compound & space group & method & remark & result \\
\hline
In$_{0.0625}$Al$_{0.0625}$Ga$_{0.875}$As$_{0.625}$P$_{0.3125}$Sb$_{0.0625}$/Ge heterojunction (substrate: Ge(110)) & - & ML-HSE06 + spin-orbit coupling & this method failed a lab check & E$_{c}$(Ge) - E$_{c}$(In$_{0.0625}$Al$_{0.0625}$Ga$_{0.875}$As$_{0.625}$P$_{0.3125}$Sb$_{0.0625}$) -0.12 eV \\
KNaTaMoO$_{6}$ & Immm & ML-DFT (r2SCAN) & - & Drude plasma frequency calculated with r2SCAN 3.33 eV \\